Neural-network predictions for possibly hypothetical materials:

[ML-r2SCAN with hybrid band edges] Ga0.9Ca0.1O1.05N0.26 on top of GaN (remark: a learned potential made the glass; this method failed a lab check): conduction band offset (barrier for electrons) = 0.30 eV
[ML-DFT (r2SCAN)] crystalline NbZrN2 on amorphous HfO2 with 7 O/nm² between them (remark: a learned potential made the glass; this method failed a lab check): effective work function (EWF) = 4.67 eV
[ML-DFT (r2SCAN)] Cd2SeTe (001)–NbSi2 interface: interface energy = 1.44 J/m^2
[ML-r2SCAN+rVV10 with HSE06 band edges] Pb (111)/rutile-type TiO2 (110) interface: electron injection barrier = 0.52 eV
[an ML model of a dielectric-dependent hybrid + spin-orbit coupling] Sr0.5Pb0.5SnO3/SrSnO3 on Ba0.5Pb0.5Hf0.25Sn0.75O3(001) (remark: this method failed a lab check): conduction band offset E_c(second layer) − E_c(first layer) = -0.16 eV
[ML-DFT (r2SCAN)] face-centered cubic Au, dilute Zr solute: enthalpy of solution from the pure element = -1.84 eV
[ML-r2SCAN+rVV10 with HSE06 band edges] cubic TaC (100)/tetragonal PrSF (001) contact (remark: this method failed a lab check; 4f levels left out): electron injection barrier = -0.23 eV
[ML-DFT (r2SCAN)] Si (110)–V3Pd interface: interface energy = -0.02 J/m^2
[ML-hybrid DFT (HSE06)] magnesium titanium oxide MgTiO3 (R-3, #148), Ni(Mg) defect (remark: further charges may be stable): (1+/0) CTL above the VBM = 1.25 eV
[an ML model of a dielectric-dependent hybrid + spin-orbit coupling] Sr0.5Pb0.5ZrO3/CaZrO3 heterojunction grown on Sr0.5Pb0.5Sn0.75Ti0.25O3(001) (remark: this method failed a lab check): conduction band offset E_c(second layer) − E_c(first layer) = 0.66 eV
[ML-r2SCAN+rVV10 with HSE06 band edges] rhombohedral Sr2NI (0001)/orthorhombic GeS (100) heterointerface, coincidence cell 2: valence band offset E_v(film) − E_v(substrate) = -1.05 eV
[ML-DFT (r2SCAN)] beryllium tin nitride BeSn2N2 (Pm, #6): bulk resistivity at room temperature = 21.6 μΩ-cm
[ML-DFT (r2SCAN)] a-SiO2/a-HfO2 heterostructure with a ternary oxide interlayer of 75 cation% Mo and 25 cation% Ca (remark: a learned potential made the glass; this method failed a lab check; the HfO2 is largely crystalline): threshold voltage shift ΔV_th = -0.419 V
[ML-r2SCAN with HSE06 band edges] BaMo4O8(AsO4)2 (I-42m), Fe on Mo's site (remark: further charges may be stable): (0/1−) CTL above the VBM = 1.41 eV
[ML-DFT (r2SCAN)] intermetallic Sc3Pd2Al7 (R-3m, #166): bulk resistivity at room temperature = 21.3 μΩ-cm
[ML-r2SCAN+rVV10] LaO2H2Cl (P21/m, #11): valence-band hole effective mass = 1.91 m_0
[ML-r2SCAN with HSE06's shift] amorphous Ge15Se39S46 (remark: a learned potential made the glass; this method failed a lab check): estimated optical band gap E_g from the Tauc plot = 1.98 eV
[ML-r2SCAN with HSE06 band edges] ZnO (000-1)–CuZn interface (remark: this method failed a lab check): electron injection barrier = 0.08 eV
[ML-hybrid DFT (HSE06)] YPaO4 (Fd-3m), (310) surface, from the bulk band edges: IP = 6.92 eV
[ML-r2SCAN+rVV10 with HSE06 band edges] cubic LaMg2 (111)/trigonal La2O2S (0001) contact, coincidence cell 2 (remark: this method failed a lab check): electron injection barrier = 0.57 eV
[ML-DFT (r2SCAN)] a-SiO2/a-HfO2 heterostructure with a ternary oxide interlayer of 75 cation% Lu and 25 cation% Rb (remark: a learned potential made the glass; this method failed a lab check; the HfO2 is largely crystalline): threshold voltage shift ΔV_th = -0.685 V
[ML-r2SCAN+rVV10] Cd2V3SiSbO14(010) surface (P21/c, #14): IP = 7.85 eV
[ML-r2SCAN+rVV10] BiSBr(100) surface (Pnma, #62), from the bulk band edges: IP = 6.54 eV
[ML-DFT (r2SCAN)] Lu7Ta3O18 (P1) (remark: without LO-TO splitting): maximum zone-center phonon frequency (no LO-TO splitting) = 832 cm^-1